{"compound": "Sc3RuC4 deposited on GaAs(100)", "method": "ML-r2SCAN with HSE06 band edges", "remark": "this method failed a lab check", "electron injection barrier [eV]": 0.3}
{"compound": "Mo2S3 deposited on diamond(110)", "method": "ML-r2SCAN with HSE06 band edges", "remark": "this method failed a lab check", "electron injection barrier [eV]": 3.9}
{"compound": "Ca2N deposited on β-Ga2O3(100)", "method": "ML-r2SCAN with HSE06 band edges", "remark": "this method failed a lab check", "electron injection barrier [eV]": 0.1}
{"compound": "ZrCr2 deposited on Ge(100)", "method": "ML-r2SCAN with HSE06 band edges", "remark": "this method failed a lab check", "electron injection barrier [eV]": 0.4}
{"compound": "HfMo2 on InAs(001)", "method": "ML-r2SCAN with HSE06 band edges", "remark": "this method failed a lab check", "electron injection barrier [eV]": -0.4}
{"compound": "VN on AlN(10-10)", "method": "ML-r2SCAN with HSE06 band edges", "remark": "this method failed a lab check", "electron injection barrier [eV]": 3.0}
{"compound": "Ir2P on InP(001)", "method": "ML-r2SCAN with HSE06 band edges", "remark": "this method failed a lab check", "electron injection barrier [eV]": 0.3}
{"compound": "Gd3Si5 deposited on GaN(0001)", "method": "ML-r2SCAN with HSE06 band edges", "remark": "this method failed a lab check; 4f levels left out", "electron injection barrier [eV]": 0.6}